Surrogate-model predictions

Q: What does ML-estimated HSE06 give for arsenic incorporated on the oxygen sublattice next to tin incorporated on the gallium sublattice (As_{O}–Sn_{Ga}) in β-gallium oxide (space group C2/m) (remark: shallow levels aren't counted)?
A: The transition level above valence band (+2/+1) is 1.95 eV.